These calculated values have been blurred a little, so none is exact

Calculations on B on Si's site next to N on C's site in 3C-SiC (space group F-43m) with approximate hybrid DFT (HSE06) yield a binding energy (positive if they attract) (between neutral defects) of 2.42 eV. With approximate hybrid DFT (HSE06), we obtain for the Zr$_{\mathrm{Al}}$-Ge$_{\mathrm{Al}}$ associate in alpha-Al$_{2}$O$_{3}$ (remark: some electrons of Ge_Al–Zr_Al(-3) may be the host's own) a transition level below conduction band (-2/-3) of 0.47 eV. Calculations on Zn hopping between interstitial positions in GaP (neutral charge state) with approximate DFT (r2SCAN) yield a migration barrier (in all three dimensions) of 1.52 eV. With approximate hybrid DFT (HSE06), we obtain for the V$_{\mathrm{S}}$-Re$_{\mathrm{W}}$ associate in 2H-S$_{2}$W (remark: the donor level of Re_W is probably too deep) a binding energy (positive if they attract) (Re_W(0) + v_S(0) → Re_W–v_S(0)) of 0.96 eV. Calculations on the Y$_{\mathrm{Hf}}$-Al$_{\mathrm{Hf}}$ associate in HfO$_{2}$ (space group Pca2$_{1}$) with approximate hybrid DFT (HSE06) (remark: the host may rearrange around Al_Hf–Y_Hf(+2); the host may rearrange around Al_Hf(+1); the host may rearrange around Y_Hf(+1)) yield a binding energy (positive if they attract) (Al_Hf(+1) + Y_Hf(+1) → Al_Hf–Y_Hf(+2)) of 1.64 eV. With approximate hybrid DFT (HSE06), we obtain for Ca on La's site next to N on O's site in rhombohedral LaAlO3 (space group R-3c) a transition level below conduction band (+3/+2) of 3.35 eV. With approximate hybrid DFT (HSE06), we obtain for the H$_{\mathrm{i}}$-Li$_{\mathrm{Al}}$ associate in AlN a binding energy (positive if they attract) (between neutral defects) of 5.11 eV. With approximate hybrid DFT (HSE06), we obtain for P on Si's site next to a vacancy of Si in beta-Si3N4 (space group P63/m) (remark: the host may rearrange around P_Si–v_Si(0); the host may rearrange around P_Si–v_Si(-1); P_Si–v_Si can rearrange into a lower defect) a transition level below conduction band (0/-1) of 4.33 eV.